Surrogate-model predictions

{"formula": "P63mc CdS(0001)A on R3m MoS2(0001)", "xc": "estimated r2SCAN+rVV10", "ideal work of separation (W_sep) [J/m2]": 0.3}
{"formula": "Rh(001) bonded to LaAlO3(11−20) (rhombohedral perovskite type)", "xc": "estimated r2SCAN+rVV10", "remark": "this method failed a lab check: a work of adhesion's change between two substrates", "separation work [J/m2]": 1.73}
{"formula": "Ce(001) bonded to Si2N2O(110) (sinoite type)", "xc": "estimated r2SCAN+rVV10", "remark": "this method failed its lab check", "separation work [J/m2]": 2.52}
{"formula": "Fd-3m Gd2Ti2O7(110) on Pm-3m TlBr(110)", "xc": "estimated r2SCAN+rVV10", "ideal work of separation (W_sep) [J/m2]": 0.52}
{"formula": "Ti(0001) bonded to Al2O3(11−20) (corundum structure)", "xc": "estimated r2SCAN+rVV10", "remark": "this method failed a lab check: a work of adhesion's change between two substrates", "separation work [J/m2]": 2.73}
{"formula": "Cmcm NbB(001) on F-43m BeSe(110)", "xc": "estimated r2SCAN+rVV10", "remark": "this method failed a lab check: work of separation", "ideal work of separation (W_sep) [J/m2]": 1.34}
{"formula": "Immm Nb3B4(101) on R-3m MgCN2(01-12)", "xc": "estimated r2SCAN+rVV10", "remark": "this method failed a lab check: work of separation", "ideal work of separation (W_sep) [J/m2]": 1.24}
{"formula": "Sc(0001) on TiAl-ended Ti3AlN(001) (antiperovskite structure)", "xc": "estimated r2SCAN+rVV10", "remark": "this method has passed no lab check, and failed one on pairs that react", "separation work [J/m2]": 3.03}
{"formula": "Pmmn Cu3Al(001) on Pnma PdGe(101)", "xc": "estimated r2SCAN+rVV10", "ideal work of separation (W_sep) [J/m2]": 2.71}
{"formula": "Fm-3m Ag(111) on Fm-3m SrO(100)", "xc": "estimated r2SCAN+rVV10", "remark": "this method failed a lab check: work of separation", "ideal work of separation (W_sep) [J/m2]": 0.72}
{"formula": "Im-3m Nb(110) on Fm-3m Co2MnAl(100)", "xc": "estimated r2SCAN+rVV10", "ideal work of separation (W_sep) [J/m2]": 4.77}
{"formula": "Fm-3m Li3Sb(100) on I-43m Ca4Al6O13(100)", "xc": "estimated r2SCAN+rVV10", "ideal work of separation (W_sep) [J/m2]": 1.34}
{"formula": "Amm2 BaTiO3(100) on Immm K2PtS2(011)", "xc": "estimated r2SCAN+rVV10", "ideal work of separation (W_sep) [J/m2]": 0.63}
{"formula": "P63/mmc Ti2GaN(0001) on P63/mmc MgMoN2(0001)", "xc": "estimated r2SCAN+rVV10", "remark": "this method failed a lab check: work of separation", "ideal work of separation (W_sep) [J/m2]": 2.45}
{"formula": "C2/m BaBiO3(111) on Pbca HfO2(010)", "xc": "estimated r2SCAN+rVV10", "ideal work of separation (W_sep) [J/m2]": 1.85}
{"formula": "P42/mnm SnO2(100) on P42/mcm AgTaF6(001)", "xc": "estimated r2SCAN+rVV10", "ideal work of separation (W_sep) [J/m2]": 0.5}
{"formula": "Ag(111) bonded to Li2SiO3(100) (lithium metasilicate type)", "xc": "estimated r2SCAN+rVV10", "remark": "this method failed a lab check: a work of adhesion's change between two substrates", "separation work [J/m2]": 0.41}
{"formula": "F-43m CdS(100) on I-42m Cu2HgSiTe4(001)", "xc": "estimated r2SCAN+rVV10", "ideal work of separation (W_sep) [J/m2]": 1.06}
{"formula": "F-43m ErNiSb(110) on Fm-3m KCl(110)", "xc": "estimated r2SCAN+rVV10", "ideal work of separation (W_sep) [J/m2]": 0.98}
{"formula": "Fm-3m ScAs(100) on Pm-3m LaCd(110)", "xc": "estimated r2SCAN+rVV10", "ideal work of separation (W_sep) [J/m2]": 1.46}
{"formula": "P63/mmc Ti2AlC(0001) on Pnma Ni3B(011)", "xc": "estimated r2SCAN+rVV10", "ideal work of separation (W_sep) [J/m2]": 5.1}
{"formula": "Fm-3m HfN(100) on Pm-3m ThTe(111)", "xc": "estimated r2SCAN+rVV10", "ideal work of separation (W_sep) [J/m2]": 1.63}
{"formula": "Pm-3m Rb3AuO(110) on I4/mmm BaO2(001)", "xc": "estimated r2SCAN+rVV10", "ideal work of separation (W_sep) [J/m2]": 0.51}
{"formula": "P63/mcm Sc5Si3(0001) on P4/mmm CuAu(110)", "xc": "estimated r2SCAN+rVV10", "ideal work of separation (W_sep) [J/m2]": 3.29}
{"formula": "Pmn21 TaIrTe4(001) on Pmn21 Cu3AsS4(010)", "xc": "estimated r2SCAN+rVV10", "remark": "this method failed a lab check: work of separation", "ideal work of separation (W_sep) [J/m2]": 0.44}
{"formula": "Fm-3m YH2(111) on Cc Cu2GeS3(010)", "xc": "estimated r2SCAN+rVV10", "remark": "this method failed a lab check: work of separation", "ideal work of separation (W_sep) [J/m2]": 1.7}
{"formula": "P-6m2 TaN(11-20) on Fm-3m PtSn2(110)", "xc": "estimated r2SCAN+rVV10", "ideal work of separation (W_sep) [J/m2]": 2.17}
{"formula": "Pd(001) bonded to BaO(001) (rock salt type)", "xc": "estimated r2SCAN+rVV10", "remark": "this method failed a lab check: a work of adhesion's change between two substrates", "separation work [J/m2]": 1.23}
{"formula": "P21/m TaSe3(001) on Fm-3m KI(110)", "xc": "estimated r2SCAN+rVV10", "remark": "this method failed a lab check: work of separation", "ideal work of separation (W_sep) [J/m2]": 0.27}
{"formula": "P-6m2 MoP(10-10) on Pn-3m SiC2N4(110)", "xc": "estimated r2SCAN+rVV10", "remark": "this method failed a lab check: work of separation", "ideal work of separation (W_sep) [J/m2]": 0.53}
{"formula": "Pm-3m FeNi3(100) on P6222 TaGe2(10-10)", "xc": "estimated r2SCAN+rVV10", "ideal work of separation (W_sep) [J/m2]": 3.92}
{"formula": "P63/mmc NiSb(10-10) on Fm-3m YB12(110)", "xc": "estimated r2SCAN+rVV10", "ideal work of separation (W_sep) [J/m2]": 2.13}